ML estimates for known or invented materials:

Calculations on Rh2S2Y7 (No. 44) with ML-r²SCAN+rVV10 yield a shear modulus of 34.7 GPa.
Calculations on K3NaNp2O9 (P-3m1) with ML-DFT-HSE06 yield an electronic permittivity of 3.71.
With ML-DFT-r2SCAN, we obtain for a solid solution of lithium in ruthenium at a temperature of 800 K a free energy of segregation to grain boundaries of -0.50 eV.
With ML-DFT-HSE06, we obtain for the (110) surface of Zn2OSe (I-42d) (from the bulk band edges) an ionization energy of 6.33 eV.
Calculations on the crystalline HfSc/a-HfO2 interface with ML-DFT-r2SCAN (remark: a learned potential made the glass; this method failed a lab check) yield an effective work function of 3.46 eV.
Calculations on Cd vacancy migration in cadmium diarsenide (No. 96) (ion charge: 2, path: the easiest) with ML-HSE06 on a learned potential's paths yield a migration barrier of 0.73 eV.
With ML-DFT-r2SCAN, we obtain for Ge2PrRu (No. 63) a plasma frequency of 4.18 eV.
With ML-r²SCAN+rVV10, we obtain for the α-W(110)/hexagonal WB2(0001) interface (remark: this method failed a lab check) a work of separation of 6.50 J/m².
With ML-r²SCAN+rVV10, we obtain for Pm-3m HoTl(100) on P63mc MgTe(11-20) (remark: this method failed a lab check) a work of separation of 1.42 J/m².
Calculations on amorphous Mo52Ta25La23 with ML-DFT-r2SCAN (remark: a learned potential made the glass) yield a density of 9.92 g/cm³.
With ML-DFT-r2SCAN, we obtain for V4MoSi (P4/nmm) a predicted band gap of 0.00 eV.
Calculations on WN in contact with SiGe(110) with ML-r²SCAN with HSE06 band edges (remark: this method failed a lab check) yield an electron barrier of 0.55 eV.